Estimates from a network trained on simulations for known or invented materials (not calculations)

| compound | method | remark | ideal work of separation [J m⁻²] |
|---|---|---|---|
| Cr (110)/BeO (11−20) stack | ML-r2SCAN+rVV10 | this method failed a lab check | 1.11 |
| W (110)/TaN-terminated tungsten carbide-structured TaN (10−11) stack | ML-r2SCAN+rVV10 | this method failed a lab check | 4.39 |